Rough figures, taken from calculations and perturbed at random.

For the change in the band discontinuities ΔEv and ΔEc (AlAs minus GaAs) for the N-on-As substitutional defect at the interface of AlAs on (001)-oriented GaAs (0.78×10¹⁴ cm⁻²), the approximate r2SCAN meta-GGA value is 0.0 eV.
The approximate HSE06 + SOC functional places the valence band offset ΔEv (positive if lower in In0.4375Ga0.5625As0.5625P0.4375) for In0.5625Ga0.4375As0.5P0.5/In0.4375Ga0.5625As0.5625P0.4375, (001) orientation, at the in-plane lattice constant of GaAs0.75Sb0.25 at -0.17 eV.
Note on the (Hf_La–N_O) defect complex in hexagonal lanthanum(III) oxide (remark: the host may rearrange around Hf_La–N_O(+6); Hf_La–N_O(+6) may not be converged; Hf_La–N_O(+5) may not be converged): (+6/+5) thermodynamic transition level below the conduction band edge with approximate HSE06 hybrid DFT is about 4.3 eV.
When the (As_N–F_i) defect complex in wurtzite gallium(III) nitride (P63mc) (remark: As_N–F_i can rearrange into a lower defect; F_i can rearrange into a lower defect) is treated with approximate HSE06 hybrid DFT, the binding energy Eb (neutral defects, positive if bound) is 0.30 eV.
This section concerns the (La_Zr–La_Zr) defect complex in monoclinic zirconium oxide (P21/c) (remark: the host may rearrange around La_Zr–La_Zr(0)), whose binding energy Eb (neutral defects, positive if bound) in approximate HSE06 hybrid DFT is about 0.92 eV.
The predicted minimum energy found with respect to the nearest pair for charge 0 and defect–defect distance 4.14 Å for the (Cl_Se–Ta_W) defect complex in 2H-tungsten diselenide, using approximate r2SCAN meta-GGA, is about 0.40 eV.
Density functional theory with approximate dielectric-dependent hybrid + SOC puts the conduction band offset ΔEc (positive if lower in LaAl0.75Sc0.25O3) for LaAl0.75Sc0.25O3/LaGaO3 on LaGaO3(001) (remark: this method failed a lab check: barrier for electrons) at -0.3 eV.
The Schottky barrier Φp that approximate r2SCAN+rVV10 with HSE06 band edges assigns to the In(101)–ML SnO interface (remark: this method failed a lab check: a barrier's change between two contacts, against spectra) is about 2.76 eV.
[approximate HSE06 hybrid DFT] The maximum saddle-point energy of jumps in which the solute moves for V_O-mediated N_O diffusion in rutile titania (P42/mnm, q=+1) (remark: The test that the top is a first-order saddle didn't settle) is 0.77 eV.
Result for the (F_O–Si_Zn) defect complex in B4 zinc(II) oxide, approximate r2SCAN meta-GGA level, minimum energy found with respect to the nearest pair for charge +3 and defect–defect distance 3.23 Å: about -0.24 eV.
